Neural-network predictions for materials that may not exist (not first-principles results)

[ML-r2SCAN+rVV10] H₃₁C₂₃Br₂NO₅ [#2]: hole eff. mass = 14.7 m_e
[ML-r2SCAN] C7 Re2 W5 [#38], neutral vacant carbon site (Va_C), C-rich limit: defect formation enthalpy ΔH_f = 2.36 eV
[ML-r2SCAN] Ba1 Fe2 In2 O7 [#139]: electron effective mass = 2.22 m_e
[ML-r2SCAN] Cr1 Se8 Ti4 [#12]: bulk elastic modulus = 50.7 GPa
[ML-r2SCAN] C19 Sc12 V8 [#160]: ω_p = 1.85 eV
[ML-r2SCAN+rVV10] KTaO₃(110) covered by K(110) (remark: this method failed a lab check): work of separation W_sep = 0.79 J/m^2
[ML-r2SCAN] Ag4 Ir5 Ni18 S32 (331) [#216]: surface energy per unit area = 0.86 J/m^2
[ML-HSE06] H3 N1 Np1 O5 P1 [#2]: high-frequency dielectric constant = 3.02
[ML-r2SCAN] Au1 In12 Sc3 [#123]: bulk elastic modulus = 65 GPa
[ML-r2SCAN+rVV10] Ge₀.₅₉Zr₀.₂₈Y₀.₁₃Ox glass (remark: a learned potential made the glass): mass density ρ_m = 4.70 g/cm^3
[ML-r2SCAN] Cd2 S4 Sn1 [#121]: r2SCAN-calculated ε_inf = 5.31
[ML-r2SCAN+rVV10] AlInP₂(100) (P4̄m2) [zincblende (110)] with a RbLaS₂(101̄4) (R3̄m) overlayer (remark: this method failed a lab check): work of separation W_sep = 0.67 J/m^2
[ML-r2SCAN+rVV10] bilayer of SnFe₂Te₃ (remark: this method failed a lab check): ideal work of separation = 0.352 J/m^2
[ML-r2SCAN] AlCrSi [Fm-3m], (111) surface: workfunction = 4.36 eV
[ML-r2SCAN] Cu1 In2 Mn2 Pd3 [#160]: formation energy from the elements = -0.42 eV per atom
[ML-r2SCAN] Cd1 P1 Sb1 Si1 [#24], Cd_Si + Si_Cd antisite pair, charge: 0: formation energy of a close antisite pair = 1.37 eV